A fitted model's guesses for materials that may not exist (not calculations):

monolayer PtTe2 on ZrSiS
functional: ML-r2SCAN+rVV10 with HSE06 band edges
remark: this method failed a lab check
E_c − E_F at the interface: 0.85 eV